formula	symmetry	system	method	remark	result
Na2UBr6	R-3	-	ML-r²SCAN+rVV10	-	mean electron mass 19.3 electron masses
Cu₃Hf₂Mg₉Rh₈Ti₄	No. 65	-	ML-r2SCAN	-	shear modulus 59 GPa
Cl₅KSn₂	No. 140	(101) facet, from the bulk band edges	ML-r²SCAN+rVV10	-	ionization potential 6.58 eV
HfNNbO₃	No. 14	-	ML-HSE06	-	electronic permittivity 6.19
Pt₂SbSnTaZr	No. 115	-	ML-DD-RSH-CAM with spin-orbit coupling	-	estimated band gap 0.99 eV
AlAuBe₂CuLa₂S₈	No. 2	-	ML-r²SCAN+rVV10	-	mean lattice thermal conductivity with one isotope of each element at 300 K by the Boltzmann equation in r2SCAN 1.26 W/(m K)
Ba₂P₄SiTi	No. 22	temperature: 300	ML-r2SCAN	-	mean lattice thermal conductivity with one isotope of each element at 300 K by the Boltzmann equation in r2SCAN 2.12 W/(m K)
AgBiMg₂S₄	No. 121	silver diffusion via vacancies, ion charge: 1, path: the easiest	ML-HSE06 on a learned potential's paths	-	migration barrier 0.95 eV
NbNi₃Pd₁₀Se₄Ta₆	No. 216	(111) facet	ML-rev-vdW-DF2	-	work function 4.74 eV
Cd₂O₈Ti₃	No. 12	(100) facet, from the bulk band edges	ML-HSE06	-	ionization potential 6.55 eV
PdBi₂/monolayer SnO	-	-	ML-r²SCAN+rVV10	-	unrelaxed work of separation 0.25 J/m²
P42/mnm MoO2(100) on Fm-3m RbCl(110)	-	-	ML-r²SCAN+rVV10 with HSE06 band edges	this method failed a lab check	electron barrier 3.78 eV